ML estimates (not simulated directly).

NbO$_4$Pu (space group C2/c); ML-r2SCAN; hole effective mass: 26 m_0
Fm-3m KF(100)/Fd-3m Si(100), fit 2; ML-r²SCAN+rVV10 with HSE06 band edges; valence band offset of KF with respect to Si: -5.1 eV
Ag$_2$GeHgS$_3$Te(101) slab (space group Pc); ML-r2SCAN; specific surface energy: 0.2 J m-2
amorphous Sb63Sn21Y16 oxide; ML-r2SCAN (remark: a learned potential made the glass); static dielectric constant ε$_0$: 15
Pnma SrZrO$_3$(001) with a R-3m PtCoO$_2$(0001) overlayer, fit 2; ML-r²SCAN+rVV10 with HSE06 band edges (remark: this method failed a lab check); n-type barrier height: 2.2 eV
Ta-Si-Nb-O glass (cation ratio Ta:Si:Nb = 58:26:16); ML-r²SCAN with HSE06's shift (remark: a learned potential made the glass; this method failed a lab check); predicted band gap energy by the Tauc method: 4.6 eV
monolayer BiOI on NiAl(110); ML-r²SCAN+rVV10; energy per unit area to separate the interface into unrelaxed slabs: 0.3 J m-2
Ga$_2$SiTiW$_4$(321) slab (space group I4/mcm); ML-r2SCAN; specific surface energy: 2.5 J m-2
NaZn3Al6Si6O18(BO3)3(OH)4 (space group R3m); ML-r2SCAN; hole effective mass: 5 m_0
interface between NiSb$_2$ and CdSe(000-1); ML-r²SCAN with HSE06 band edges (remark: this method failed a lab check); n-type barrier height: 0.3 eV
F$_{16}$Ir$_3$LiLu (space group C2); ML-r2SCAN; predicted VBM–CBM gap: 0.2 eV
Bi$_7$Nb$_3$O$_{18}$ (space group P1), bromine substitutional on oxygen (Br$_{\mathrm{O}}$); ML-HSE06 (remark: further charges may be stable); charge-state transition level (0/+1) referenced to the VBM: 2.9 eV
amorphous Ti50Si27Co23 oxide; ML-r²SCAN with HSE06's shift (remark: a learned potential made the glass; this method failed a lab check); predicted band gap energy by the Tauc method: 4.2 eV
Cr2CoIr3 (space group P21/m), neutral Co vacancy, Co-rich; ML-r2SCAN; E$_{form}$: 2.0 eV
BaScCr2O8 (space group P21), at 300 K; ML-r²SCAN+U; isotopically pure lattice thermal conductivity: 1.3 W/(m K)
Ba2CaTeO6 (space group Fm-3m); ML-r2SCAN; average linear thermal expansion coefficient at 300 K: 10 ×10⁻⁶ K⁻¹